Estimates for ideal, clean interfaces

[estimated r2SCAN+rVV10] R3̄ BaSnF₆(101̄0) deposited on P6₃mc AlN(112̄0): work of separation = 2 J/m²
[estimated r2SCAN+rVV10] Pm3̄m ScPt₃(110) deposited on I4₁md TaAs(103): work of separation = 3.18 J/m²